Task: estimate the ML-r2SCAN+rVV10 result for P4/nmm LaOF(001) on R-3m LiRhO2(10-14), coincidence cell 2 (remark: this method failed a lab check).
Answer: work of separation 1.3 J m⁻²

Task: estimate the ML-r2SCAN+rVV10 result for Cmcm LaRh(010) on Aem2 Bi2TeO5(100) (remark: this method failed a lab check).
Answer: work of separation 1.9 J m⁻²